These calculated values have been blurred a little, so none is exact

compound  space group  system  functional  remark  result
garnet Al5O12Y3  -  interstitial Au (Au_i) diffusion, q=-1  approximate r²SCAN  r2SCAN's barrier changed by +0.37 eV from the smaller supercell to the larger, so it may not be converged in the cell's size; In r2SCAN a form with the displaced host atom further from the guest, or the host further rearranged, lies up to 0.9 eV below the lowest compact form  migration barrier (in all three dimensions) 1.06 eV
3C-CSi  -  interstitial Pt (Pt_i) diffusion, q=0  approximate HSE06  -  migration barrier (in all three dimensions) 2.86 eV
bixbyite O3Sc2  -  interstitial Pd (Pd_i) diffusion, q=+2, unpaired electrons: 2  approximate HSE06  If the spin changes on the way, to 0 unpaired electrons, the barrier in r2SCAN could be as low as 1.37 eV; If the spin changes on the way, to 0 unpaired electrons, the barrier in HSE06 could be as low as 1.28 eV  migration barrier (in all three dimensions) 2.1 eV
Al  -  Al-vacancy-assisted migration of Al-site Ge  approximate r²SCAN  -  migration barrier (in all three dimensions) 0.79 eV
diamond-cubic C  -  C-vacancy-assisted migration of C-site Si, q=-2  approximate r²SCAN  -  migration barrier (in all three dimensions) 7.53 eV
zinc blende AsB  -  interstitial Br (Br_i) diffusion, q=+1  approximate r²SCAN  -  migration barrier (in all three dimensions) 1.15 eV
Ge  -  interstitial Sb (Sb_i) diffusion, q=+1  approximate HSE06  -  migration barrier (in all three dimensions) 0.84 eV
ordered ferroelectric Hf0.5Zr0.5O2  -  interstitial Co (Co_i) diffusion, q=0, unpaired electrons: 1  approximate r²SCAN  -  migration barrier (along [1 0 0]) 1.75 eV
hexagonal La2O3  -  interstitial Br (Br_i) diffusion, q=+1  approximate r²SCAN  -  migration barrier (within the (0 0 1) plane) 2.17 eV
anatase O2Ti  -  interstitial Ga (Ga_i) diffusion, q=+3  approximate r²SCAN  -  migration barrier (in all three dimensions) 0.69 eV
ordered zinc blende Si0.5Ge0.5  -  interstitial Sb (Sb_i) diffusion, q=+1  approximate HSE06  In r2SCAN a form with the displaced host atom further from the guest, or the host further rearranged, lies up to 0.2 eV below the lowest compact form; In r2SCAN the search met a form with two or more host atoms on other elements' sites, 1.3 eV under the path's top  migration barrier (in all three dimensions) 1.05 eV
β-N4Si3  -  interstitial Mn (Mn_i) diffusion, q=+2, unpaired electrons: 5  approximate HSE06  -  migration barrier (along [0 0 1]) 0.03 eV
YOF  R-3m  Pd migration by the interstitial mechanism, rhombohedral, charge +2  approximate r²SCAN  In r2SCAN the search met a form with two or more host atoms on other elements' sites, 2.6 eV under the path's top; The r2SCAN search in 96 sites also met a path whose top is at only about 2.2 eV  migration barrier (within the (0 0 1) plane) 2.87 eV
GaP  -  Ga-vacancy-assisted migration of Ga-site Mg, q=-4  approximate r²SCAN  The guest and the vacancy have formal charges of one sign, so they may repel, and be kept together only by the definition; In r2SCAN a form with the empty site further from the guest, or the host further rearranged, lies up to 0.3 eV below the lowest compact form; The r2SCAN search in 216 sites also met a path whose top is at only about 1.8 eV  migration barrier (in all three dimensions) 2.33 eV
zinc blende BN  -  B-vacancy-assisted migration of B-site Be, q=-4  approximate r²SCAN  The guest and the vacancy have formal charges of one sign, so they may repel, and be kept together only by the definition  migration barrier (in all three dimensions) 3.34 eV
LiTaO3  R3c  C migration by the interstitial mechanism, rhombohedral, charge +4  approximate r²SCAN  In r2SCAN a form with the displaced host atom further from the guest, or the host further rearranged, lies up to 0.2 eV below the lowest compact form  migration barrier (in all three dimensions) 1.94 eV